Output of a DFT surrogate (not simulated directly).

film of PdSi on O-terminated diamond(100)
functional: ML-DFT (r2SCAN)
interface energy: -1.92 J/m²